A fitted model's guesses (not first-principles results)

Q: What does ML-r2SCAN+rVV10 give for a neutral missing Se atom in PdSe2Th in P3m1, #156 (Se-rich)?
A: The defect formation energy is 2.90 eV.

Q: What does ML-r2SCAN+U give for a neutral missing O atom in MnO6Sc2Zr in P2_1/c, #14 (O-rich)?
A: The defect formation energy is 6.45 eV.

Q: What does ML-DFT (r2SCAN) give for a neutral missing N atom in Ba3N4NaV in C2/m, #12 (N-rich)?
A: The defect formation energy is 2.96 eV.

Task: estimate the ML-r2SCAN+U+rVV10 result for a neutral F vacancy in SF5 in Pbcm (F-rich).
Answer: defect formation energy 2.52 eV

Q: What does ML-r2SCAN+rVV10 give for a neutral missing C atom in C4MnN4Rb20Se2 in C2/c, #15 (C-rich)?
A: The defect formation energy is 1.11 eV.

Task: estimate the ML-DFT (r2SCAN) result for a neutral missing Se atom in Pd3Se4 in P6_3/m, #176 (Se-rich).
Answer: defect formation energy 1.67 eV

Task: estimate the ML-DFT (r2SCAN) result for a neutral Ag vacancy in Mg2Ti5Zn12Ag5 in Immm (Ag-rich).
Answer: defect formation energy 0.75 eV

Task: estimate the ML-hybrid DFT (HSE06) result for a neutral missing Se atom in Ag2InRhSe8Si2 in I-4, #82 (Se-rich).
Answer: defect formation energy 1.95 eV

Task: estimate the ML-r2SCAN+rVV10 result for a neutral missing Ca atom in CaZrF6·4H2O in P2_1/c, #14 (Ca-rich).
Answer: defect formation energy 13.18 eV

Task: estimate the ML-DFT (r2SCAN) result for a neutral Be vacancy in BeO in P63mc (Be-rich).
Answer: defect formation energy 9.74 eV

Task: estimate the ML-r2SCAN+rVV10 result for a neutral missing Ba atom in BaSiTe in P4/nmm, #129 (Ba-rich).
Answer: defect formation energy 4.16 eV

Task: estimate the ML-DFT (r2SCAN) result for a neutral missing C atom in C2TiU2 in C2, #5 (C-rich).
Answer: defect formation energy 2.30 eV

Task: estimate the ML-DFT (r2SCAN) result for a neutral missing Ge atom in GeMn2Tl in Imm2, #44 (Ge-rich).
Answer: defect formation energy 1.26 eV

Task: estimate the ML-DFT (r2SCAN) result for a neutral missing B atom in BPd6Si2 in P-62m, #189 (B-rich).
Answer: defect formation energy 0.42 eV

Q: What does ML-r2SCAN+rVV10 give for a neutral H vacancy in Os12H8CdP8S2 in P-1 (H-rich)?
A: The defect formation energy is 1.00 eV.

Task: estimate the ML-DFT (r2SCAN) result for a neutral Ga vacancy in HfGa in Cmcm (Ga-rich).
Answer: defect formation energy 2.81 eV

Task: estimate the ML-r2SCAN+rVV10 result for a neutral missing Li atom in InIrLiNb in F-43m, #216 (Li-rich).
Answer: defect formation energy 1.48 eV

Task: estimate the ML-r2SCAN+rVV10 result for a neutral O vacancy in NaAlO2 in Pna21 (O-rich).
Answer: defect formation energy 6.65 eV

Q: What does ML-DFT (r2SCAN) give for a neutral missing Fe atom in FeInSn2 in I4/mmm, #139 (Fe-rich)?
A: The defect formation energy is 0.02 eV.

Q: What does ML-DFT (r2SCAN) give for a neutral missing S atom in AgCdLiS4Si in P-1, #2 (S-rich)?
A: The defect formation energy is 2.55 eV.

Q: What does ML-DFT (r2SCAN) give for a neutral missing Rh atom in Ba2Fe2Pd2RhSb9 in Imm2, #44 (Rh-rich)?
A: The defect formation energy is 2.03 eV.

Q: What does ML-DFT (r2SCAN) give for a neutral missing O atom in BaNb2O11V2 in R-3m, #166 (O-rich)?
A: The defect formation energy is 4.39 eV.

Q: What does ML-DFT (r2SCAN) give for a neutral missing Zn atom in Cs2S2Te2Zn3 in Ima2, #46 (Zn-rich)?
A: The defect formation energy is 2.51 eV.

Task: estimate the ML-DFT (r2SCAN) result for a neutral missing Te atom in AgAlBeTe4Zn in Pc, #7 (Te-rich).
Answer: defect formation energy 2.78 eV

Q: What does ML-r2SCAN+rVV10 give for a neutral S vacancy in Na2CaPaS4 in P2/m (S-rich)?
A: The defect formation energy is 4.89 eV.

Task: estimate the ML-DFT (r2SCAN) result for a neutral missing Ti atom in B2O7Ti2 in C2/m, #12 (Ti-rich).
Answer: defect formation energy 14.29 eV

Task: estimate the ML-DFT (r2SCAN) result for a neutral missing Au atom in AuS2V in R-3m, #166 (Au-rich).
Answer: defect formation energy 0.66 eV

Task: estimate the ML-DFT (r2SCAN) result for a neutral O vacancy in Na3TaCu12O17 in I-42m (O-rich).
Answer: defect formation energy 1.34 eV

Task: estimate the ML-DFT (r2SCAN) result for a neutral missing Cu atom in BiCo4Cu8 in I4/m, #87 (Cu-rich).
Answer: defect formation energy 0.76 eV

Task: estimate the ML-r2SCAN+rVV10 result for a neutral S vacancy in Al31Ge16BS16 in P2 (S-rich).
Answer: defect formation energy 4.18 eV

Task: estimate the ML-DFT (r2SCAN) result for a neutral missing Si atom in Ni2Si2Te in I4/mmm, #139 (Si-rich).
Answer: defect formation energy 0.92 eV

Q: What does ML-DFT (r2SCAN) give for a neutral missing Cu atom in BaCu4S4 in P-3m1, #164 (Cu-rich)?
A: The defect formation energy is 0.40 eV.